Machine-learning estimates, not calculations

surrogate HSE06 run on cubic diamond (C), nearest-neighbor pair of interstitial Mn and Mg substituting for C (remark: shallow levels aren't counted) finished: ε(+1/0) − E_V = 2.31 eV
surrogate HSE06 run on monoclinic HfO2, La_Hf-Te_O complex finished: binding energy (positive if they attract) (La_Hf(-1) + Te_O(+2) → La_Hf–Te_O(+1)) = 1.19 eV
ML-estimated HSE06 run on wurtzite AlN, Si on Al's site next to interstitial Cr finished: binding energy (Fermi level at mid-gap) = -0.48 eV
ML-predicted HSE06 run on α-quartz SiO2, complex of a single C interstitial and an extra Li atom between lattice sites at nearest-neighbour separation finished: defect-pair binding energy for C_i(0) + Li_i(+1) → C_i–Li_i(+1) = 0.49 eV
ML-estimated HSE06 run on wurtzite GaN, complex of a H atom at an interstitial site and a Na interstitial (remark: shallow levels aren't counted) finished: transition level above valence band (+2/0) = 2.26 eV
ML-estimated r2SCAN run on rock-salt TiN, W_N bound to a nearest-neighbour N vacancy finished: migration energy = 3.67 eV
ML-HSE06 run on rutile SnO2 (space group P42/mnm), C on O's site next to a vacancy of Sn (remark: shallow levels aren't counted) finished: depth of the +5/+4 level below the CBM = 2.27 eV
estimated HSE06 run on wurtzite ZnO (space group P63mc), substitutional Ti on the Zn sublattice paired with a F interstitial finished: binding energy of the +1 complex = 1.24 eV
estimated r2SCAN run on GaAs (space group F-43m), Br migration by the interstitial mechanism, zinc-blende, charge +3 finished: activation energy for migration = 1.54 eV
surrogate HSE06 run on β-Si3N4, nearest-neighbor pair of As replacing a Si atom and substitutional Al on the Si sublattice finished: binding energy with pair and constituents neutral = 4.13 eV
ML-estimated HSE06 run on θ-Al2O3 (space group C2/m), vacancy on the Al site next to the Al vacancy (remark: shallow levels aren't counted) finished: transition level above valence band (-3/-4) = 2.63 eV
estimated HSE06 run on bulk 2H-MoS2, In_Mo-Na_Mo pair finished: binding energy evaluated at the conduction band's bottom = -1.34 eV
ML-estimated r2SCAN run on WS2 (space group P63/mmc), mobile interstitial Mo in the +1 charge state, bulk 2H finished: kinetic barrier to long-range diffusion = 1.4 eV
ML-predicted r2SCAN run on TiSi2 (space group Fddd), Pt_Si–V_Si pair, C54 finished: migration barrier = 1.48 eV
ML-estimated HSE06 run on cubic Y2O3, Zn_Y substitution beside a C_O substitution (remark: shallow levels aren't counted) finished: +1/-1 level relative to the VBM = 3.69 eV
ML-estimated HSE06 run on InGaAs2 (space group P-4m2), Hf_i [+1], ordered zinc-blende finished: migration barrier = 1.34 eV
ML-HSE06 run on Ge (space group Fd-3m), interstitially diffusing Mn [0], diamond-cubic finished: energy barrier for diffusion (excluding formation) = 0.29 eV
estimated HSE06 run on tetragonal SrTiO3 (space group I4/mcm), complex of Ni replacing a Sr atom and a H interstitial finished: binding energy with pair and constituents neutral = 1.21 eV
ML-estimated HSE06 run on monoclinic ZrO2, Ga_Zr substitution paired with a Zn atom occupying a Zr site finished: complex binding energy with E_F at the conduction band's bottom = -0.09 eV
ML-predicted HSE06 run on B1 MgO, single Cu interstitial as a nearest neighbour of F at a site normally held by O (remark: shallow levels aren't counted) finished: ε(+2/0) above the valence band maximum = 5.06 eV
ML-r2SCAN run on YF3 (space group Pnma), La migration by the interstitial mechanism, orthorhombic, charge +3 finished: rate-limiting migration barrier = 2.05 eV
ML-estimated r2SCAN run on hcp Co, interstitial N atoms finished: migration barrier = 1.2 eV
estimated HSE06 run on InGaZnO4 (space group P2/m), Ta on Ga's site next to a vacancy of O, an ordered alloy (remark: shallow levels aren't counted) finished: position of the +4/+2 level above the VBM = 1.99 eV
estimated HSE06 run on zinc-blende CdTe (space group F-43m), complex of B at a Cd site and a V_Te vacancy (remark: shallow levels aren't counted) finished: +3/+1 level relative to the VBM = 0.83 eV